Estimated by a model fitted to DFT

wurtzite GaN, N at a Ga site paired with interstitial Cl / estimated HSE06 (remark: shallow levels aren't counted) / transition level above valence band (+1/0): 1.95 eV
anatase TiO2, C substituting for O paired with a Ta_Ti substitution / ML-HSE06 (remark: shallow levels aren't counted) / +5/+2 thermodynamic level (from VBM): 2.99 eV
beta-SiC, Bi on Si's site next to Zn on Si's site / estimated HSE06 (remark: shallow levels aren't counted) / +1/0 thermodynamic level (from VBM): 0.04 eV
cubic Sc2O3 (Ia-3), Ag replacing a Sc atom next to an Al atom occupying a Sc site / ML-HSE06 (remark: shallow levels aren't counted) / transition level for -1/-2 relative to the VBM: 2.05 eV
cubic GaP, nearest-neighbor pair of a chromium atom at an interstitial site and substitutional boron on the gallium sublattice / estimated HSE06 (remark: shallow levels aren't counted) / position of the +1/0 level above the VBM: 1.35 eV
ZrSiO4 (I41/amd), nearest-neighbour configuration of Cd at a site normally held by Zr and substitutional Ge on the Zr site / surrogate HSE06 (remark: shallow levels aren't counted) / location of ε(-2/-4) above the valence band edge: 5.18 eV
bulk 2H-MoS2, C_S-Cr_i pair / ML-estimated HSE06 (remark: shallow levels aren't counted) / ε(+1/0) referenced to the valence band edge: 0.42 eV
zinc-blende BAs, single Li atom replacing B and one Y atom in place of a host B atom on neighbouring sites / ML-estimated HSE06 (remark: shallow levels aren't counted) / transition level above valence band (0/-1): 0.69 eV
ferroelectric orthorhombic HfO2, Be_i defect next to La on the Hf sublattice / ML-estimated HSE06 (remark: shallow levels aren't counted) / (+1/-1) level measured from the valence band maximum: 4.42 eV
α-Al2O3, interstitial fluorine beside tin at an aluminum site / ML-estimated HSE06 (remark: shallow levels aren't counted) / thermodynamic 0/-2 level above the valence band: 6.14 eV
C (Fd-3m), B_C-Ti_C pair / ML-estimated HSE06 (remark: shallow levels aren't counted) / location of ε(+1/0) above the valence band edge: 0.66 eV
zinc-blende SiGe, first-neighbour pair formed by substitutional F on the Si site and Zr substituting for Ge, an ordered alloy / surrogate HSE06 (remark: shallow levels aren't counted) / transition level above valence band (0/-1): 0.67 eV
periclase (MgO), Ga on the Mg site next to an extra, interstitial Cr atom / ML-HSE06 (remark: shallow levels aren't counted) / transition level above valence band (0/-1): 5.74 eV
rutile GeO2, Al_Ge-Mn_Ge pair / ML-estimated HSE06 (remark: shallow levels aren't counted) / location of ε(-1/-2) above the valence band edge: 2.95 eV
Hf0.5Zr0.5O2 in hafnia's polar orthorhombic form, with Hf and Zr in alternate (001) planes, Sc at a site normally held by Zr paired with Al substituting for Hf at nearest-neighbour distance / ML-estimated HSE06 (remark: shallow levels aren't counted) / 0/-2 level, VBM-referenced: 1.48 eV
m-ZrO2, Sc_Zr substitutional defect with an interstitial Ni atom as its nearest neighbour / ML-predicted HSE06 (remark: shallow levels aren't counted) / thermodynamic 0/-1 level above the valence band: 3.45 eV
zinc-blende ZnS, B on the Zn site beside Ag at a Zn site / surrogate HSE06 (remark: shallow levels aren't counted) / +1/0 ionization level above the VBM: 0.32 eV
w-AlN, complex of the Y-on-Al substitution and a single Fe interstitial at nearest-neighbour separation / estimated HSE06 (remark: shallow levels aren't counted) / (+3/+2) level measured from the valence band maximum: 0.29 eV
beta-Ga2O3 (C2/m), Fe substituting for Ga directly beside a single Te atom replacing O / ML-estimated HSE06 (remark: shallow levels aren't counted) / transition level above valence band (0/-1): 3.64 eV
CaF2 (Fm-3m), Mn_Ca substitution paired with P in place of one Ca atom / ML-estimated HSE06 (remark: shallow levels aren't counted) / ε(+4/+3) above the valence band maximum: 2.26 eV
α-quartz SiO2, Ge at a site normally held by Si in the first coordination shell of Nb on the Si sublattice / ML-estimated HSE06 (remark: shallow levels aren't counted) / location of ε(0/-1) above the valence band edge: 5.7 eV
wurtzite ZnO (P63mc), S-on-O substitution adjacent to Se on the O sublattice / ML-HSE06 (remark: shallow levels aren't counted) / transition level above valence band (+1/0): 0.59 eV
2H-WSe2, one B atom in place of a host W atom adjacent to a single Sn atom replacing W / surrogate HSE06 (remark: shallow levels aren't counted) / -1/-2 ionization level above the VBM: 0.63 eV
diamond cubic Si (Fd-3m), Pt_Si-Co_i complex / ML-predicted HSE06 (remark: shallow levels aren't counted) / +1/0 charge-state transition energy above the VBM: 0.48 eV
alpha-Ge, Pd_Ge substitutional defect adjacent to O on the Ge sublattice / estimated HSE06 (remark: shallow levels aren't counted) / location of ε(0/-1) above the valence band edge: 0.53 eV
zinc-blende InP, complex of Ti in place of one In atom and an extra, interstitial H atom / estimated HSE06 (remark: shallow levels aren't counted) / ε(+1/0) − E_V: 1.06 eV
hafnon (HfSiO4), one Ag atom in place of a host Si atom next to substitutional C on the O site / surrogate HSE06 (remark: shallow levels aren't counted) / energy of the +1/0 transition above the valence band top: 2.99 eV
hexagonal La2O3, Li atom at an interstitial site beside substitutional Ga on the La sublattice / surrogate HSE06 (remark: shallow levels aren't counted) / transition level above valence band (+2/+1): 0.42 eV
zinc-blende ZnTe, single H interstitial in the first coordination shell of Lu substituting for Zn / ML-HSE06 (remark: shallow levels aren't counted) / ε(+2/0) referenced to the valence band edge: 0.72 eV
InGaZnO4 (P2/m), Se_O-F_i pair, an ordered alloy / ML-estimated HSE06 (remark: shallow levels aren't counted) / E(+4/+3) − E_VBM: 0.08 eV
cubic GaSb, Mo_Ga substitutional defect directly beside Mo substituting for Ga / ML-predicted HSE06 (remark: shallow levels aren't counted) / thermodynamic charge transition level (0/-1) from the valence band: 0.7 eV